ML estimates for real and hypothetical materials (not calculations):

Q: What does ML-r2SCAN give for TiBa4N4 (P-1, no. 2) (remark: without LO-TO splitting)?
A: The highest phonon wavenumber at q = 0 (without LO–TO splitting) is 681 cm-1.

Q: What does ML-r2SCAN give for GaScO3 (P63/mmc, no. 194) (remark: without LO-TO splitting)?
A: The highest phonon wavenumber at q = 0 (without LO–TO splitting) is 730 cm-1.

Task: estimate the ML-r2SCAN result for MgSeO4 (magnesium selenate) (Pnma, no. 62) (remark: without LO-TO splitting).
Answer: highest phonon wavenumber at q = 0 (without LO–TO splitting) 968 cm-1

Q: What does ML-r2SCAN give for SnNi3Ag2S8 (R-3m, no. 166) (remark: without LO-TO splitting)?
A: The highest phonon wavenumber at q = 0 (without LO–TO splitting) is 374 cm-1.

Task: estimate the ML-r2SCAN result for V6Ti2HO13 (P-3, no. 147) (remark: without LO-TO splitting).
Answer: highest phonon wavenumber at q = 0 (without LO–TO splitting) 1408 cm-1

Q: What does ML-r2SCAN give for Th2NaRb3O6 (C2/c, no. 15) (remark: without LO-TO splitting)?
A: The highest phonon wavenumber at q = 0 (without LO–TO splitting) is 550 cm-1.

Task: estimate the ML-r2SCAN0 result for Li4O3 (Pnma, no. 62) (remark: without LO-TO splitting).
Answer: highest phonon wavenumber at q = 0 (without LO–TO splitting) 873 cm-1

Q: What does ML-r2SCANh give for Sr2In4B4C7 (R-3m) (remark: without LO-TO splitting)?
A: The highest phonon wavenumber at q = 0 (without LO–TO splitting) is 1402 cm-1.